Surrogate-model predictions

Task: estimate the ML-estimated r²SCAN+rVV10 result for ZnTiO$_3$(0001) (ilmenite type) with a Nb(110) overlayer (remark: this method failed a lab check: a work of adhesion's change between two substrates).
Answer: work of separation 1.67 J/m²

Q: What does ML-estimated r²SCAN+rVV10 give for P6$_3$mc CdS(11-20) deposited on P-6m2 InSe(0001)?
A: The work of separation is 0.21 J/m².

Task: estimate the ML-estimated r²SCAN+rVV10 result for Pm-3m YZn(111) deposited on P-6m2 LiPd(10-10).
Answer: work of separation 3.08 J/m²

Q: What does ML-estimated r²SCAN+rVV10 give for TaN(10−11) (ε-TaN structure) with an Al$_3$Sc(111) overlayer (remark: this method has passed no lab check, and failed one on pairs that react)?
A: The work of separation is 2.72 J/m².

Q: What does ML-estimated r²SCAN+rVV10 give for Al(111) on Pb-ended PbTiO3(100) (tetragonal perovskite structure) (remark: this method failed a lab check: a work of adhesion's change between two substrates)?
A: The work of separation is 0.72 J/m².

Task: estimate the ML-estimated r²SCAN+rVV10 result for R-3m MoB$_2$(01-12) deposited on P6$_3$/mmc LiNbO$_2$(0001) (remark: this method failed a lab check: work of separation).
Answer: work of separation 1.48 J/m²

Task: estimate the ML-estimated r²SCAN+rVV10 result for P-42$_1$c Pd$_4$S(001) deposited on I4/mcm Fe$_2$B(001).
Answer: work of separation 4.4 J/m²

Task: estimate the ML-estimated r²SCAN+rVV10 result for Cmcm SrSn(111) deposited on R-3m YOF(01-12) (remark: this method failed a lab check: work of separation).
Answer: work of separation 0.6 J/m²